Estimates, from a fitted model

Keep in mind that the ML-estimated band-gap energy of NaInH8N4 is 3.86 eV.
Keep in mind that the ML-estimated electrical resistivity of Mn4Sb is 240 microhm-centimetres.